Estimates for ideal, clean interfaces

formula	theory	remark	work of separation [J/m²]
Fm-3m Yb(100) on P63mc ZnS(0001)A [4H polytype]	ML-estimated r2SCAN+rVV10	this method failed a lab check: work of separation	1.68
tetragonal Cu₂CdSiTe₄ (001)/tetragonal magnesium silicon arsenide (101) stack	ML-estimated r2SCAN+rVV10	-	0.78
I41md NbP(001) on P-3m1 PtSe2(0001)	ML-estimated r2SCAN+rVV10	-	2.47
cubic tetrairon nitride (100)/hexagonal tungsten disulfide (0001) stack	ML-estimated r2SCAN+rVV10	this method failed a lab check: work of separation	1.44